Surrogate-model predictions for materials that may not exist (not first-principles results)

Formula	Symmetry	Method	Bulk elastic modulus [GPa]
tetragonal Mg5Ta3Nb7Zn14N22	No. 121	ML-r²SCAN+rVV10	185
monoclinic Mg5Zn(PO3)(OH)7F4	No. 4	ML-r²SCAN+rVV10	68
monoclinic Li3CaYSiN4	No. 12	ML-DFT (r2SCAN)	116
tetragonal MgIrAs	No. 129	ML-DFT (r2SCAN)	124
GdCd6GaPd8	R-3m	ML-DFT (r2SCAN)	118
Pb2FeTeO6	R-3	ML-r²SCAN+U	145
hexagonal Np3Ni	No. 194	ML-DFT (r2SCAN)	77
triclinic C28H34CdCl6O10	No. 2	ML-r²SCAN+rVV10	14
orthorhombic GaLuTiO5	No. 38	ML-DFT (r2SCAN)	177
triclinic Bi3Sb2AsSe6S3	No. 2	ML-r²SCAN+rVV10	26
monoclinic Sr2Ca4AlSn	No. 5	ML-DFT (r2SCAN)	23
triclinic Cu20TaO12(AsO4)7	No. 1	ML-r²SCAN+U	92